# Estimates from a network trained on simulations (not simulated directly)

We ran ML-DFT (r2SCAN) on a (110)-oriented surface of Gd₃Ag₄Sn₄ (Immm) and found that its adsorption energy of NH3 by r2SCAN is -1.0 eV.

When Hf30Co3Sb5Pd2 (Pm-3) is calculated with ML-DFT (r2SCAN), the bulk modulus is 123 GPa.

When the (110) surface of La2Zn5Ge3 (Ibam) is calculated with ML-DFT (r2SCAN), the work function is 3.7 eV.

When SrHfO3/Ba0.5Pb0.5TiO3 on GdScO3(001) is calculated with an ML model of a dielectric-dependent hybrid with spin–orbit coupling (remark: this method failed a lab check), the electron barrier from the first layer into the second is -2.4 eV.